ML-r2SCAN gives AuAgSeS3 (P3_1) (for T = 300 K) a median lifetime of heat-carrying phonons of 18.7 ps.

ML-r2SCAN+U gives Ba3V4P6O24 (P2_1) (for T = 300 K) a median lifetime of heat-carrying phonons of 7.9 ps.

ML-r2SCAN+rVV10 predicts that Al5P3S3 (Pmm2) (for T = 300 K) has a median lifetime of heat-carrying phonons of 35.5 ps.

ML-r2SCAN predicts that ZnBaAs2O7 (P-1) (for T = 300 K) has a median lifetime of heat-carrying phonons of 6.3 ps.

ML-r2SCAN+rVV10 gives ordered Cd0.5Zn0.5Te0.25Se0.75 (C2) (for T = 300 K) a median lifetime of heat-carrying phonons of 58 ps.

ML-r2SCAN predicts that CdCu3Si4O12 (Im-3) (for T = 300 K) has a median lifetime of heat-carrying phonons of 5.6 ps.

ML-r2SCAN predicts that PaBa3NaO6 (R-3c) (for T = 300 K) has a median lifetime of heat-carrying phonons of 12.3 ps.

ML-r2SCAN+rVV10 gives In6GaSbSeS8 (P21/m) (at 300 K) a median lifetime of heat-carrying phonons of 18.3 ps.

ML-r2SCAN predicts that CuCrPO6 (P42nm) (at 300 K) has a median lifetime of heat-carrying phonons of 6.8 ps.

ML-r2SCAN predicts that Zn3W2O9 (R-3c) (at 300 K) has a median lifetime of heat-carrying phonons of 5.7 ps.

ML-r2SCAN+U predicts that Mn3TeO8 (P2) (for T = 300 K) has a median lifetime of heat-carrying phonons of 12.0 ps.

ML-r2SCAN gives InLi2SiSe2S2 (C2) (for T = 300 K) a median lifetime of heat-carrying phonons of 31.6 ps.